Hf3TiAs4 [P3m1, trigonal] was studied in ML-r2SCAN meta-GGA, where its cohesive energy equals 5.54 eV/atom.
Within ML-r2SCAN meta-GGA, Na4CuAuP2 [C2/m, monoclinic] is found to have a minimum lattice thermal conductivity of 0.625 W/(m K).